Machine-learning estimates, not calculations

compound & symmetry & system & theory & result \\
\hline
sapphire (Al2O3) & - & single Co interstitial and a single Cu interstitial on neighbouring sites & ML-estimated HSE06 & fixed-charge binding energy for Co_i(+1) + Cu_i(+1) → Co_i–Cu_i(+2) 0.07 eV \\
sinoite (Si2N2O) & - & vacancy on the O sublattice and one Ge atom in place of a host Si atom side by side & ML-HSE06 & binding energy of the pair in charge state 0 1.32 eV \\
polar orthorhombic HfO2 & - & one C atom in an interstitial position directly beside interstitial K & ML-HSE06 & binding energy of the pair in charge state +5 -0.4 eV \\
wurtzite GaN & P63mc & Ti on the Ga sublattice adjacent to O substituting for N & estimated HSE06 & binding energy (positive if they attract) (O_N(+1) + Ti_Ga(0) → O_N–Ti_Ga(+1)) 0.24 eV \\
diamond (C) & - & pair made of the Be interstitial and the vanadium interstitial & ML-predicted hybrid DFT (HSE06) & complex binding energy (Be_i⁰ + vanadium_i⁰ ⇌ (Be_i-vanadium_i)⁰, energy released on pairing) 2.38 eV \\
hexagonal La2O3 & P-3m1 & C_La-Si_La complex & ML-predicted HSE06 & binding energy at E_F = the conduction band's bottom 0.88 eV \\
SiGe, ordered as zinc blende (the real alloy is random) & - & complex of P on the Ge site and substitutional S on the Si sublattice & ML-HSE06 & equilibrium binding energy at the conduction band's bottom 1 eV \\
wurtzite BeO & - & one Cl atom in an interstitial position and Ni at a site normally held by Be on neighbouring sites & ML-HSE06 & fixed-charge binding energy (q = -1) 1.6 eV \\
diamond cubic Si & Fd-3m & As replacing a Si atom next to substitutional B on the Si sublattice & estimated HSE06 & binding energy (positive if they attract) (As_Si(+1) + B_Si(-1) → As_Si–B_Si(0)) 0.37 eV \\
zinc-blende CdTe & F-43m & I substituting for Te next to one I atom in place of a host Te atom & ML-HSE06 & reaction energy gain for I_Te(+1) + I_Te(+1) → I_Te–I_Te(+2) -0.21 eV \\
4H-SiC & - & Sc on Si's site next to interstitial Cr & ML-estimated HSE06 & charge-neutral pair binding energy 3.08 eV \\
quartz-type GeO2 & - & Lu occupying one Ge site next to Mg on the Ge sublattice & ML-HSE06 & binding energy with pair and constituents neutral 2.15 eV \\
anatase (TiO2) & - & interstitial Na with one Zr atom in place of a host Ti atom as its nearest neighbour & ML-predicted HSE06 & binding energy in the neutral charge state -0.08 eV \\
monoclinic Ga2O3 & - & vacancy on the O sublattice immediately neighbouring an interstitial Mn atom & estimated HSE06 & fixed-charge binding energy for v_O(0) + Mn_i(+1) → v_O–Mn_i(+1) 0.64 eV \\
zinc-blende ZnS & - & In on Zn's site next to Y on Zn's site & ML-HSE06 & binding energy when E_F lies at the valence band's top -0.32 eV \\
wurtzite AlN & - & single Sc atom replacing Al with one Na atom in place of a host Al atom as its nearest neighbour & ML-estimated HSE06 & binding energy (positive if they attract) (Na_Al(-1) + Sc_Al(0) → Na_Al–Sc_Al(-1)) 0.07 eV \\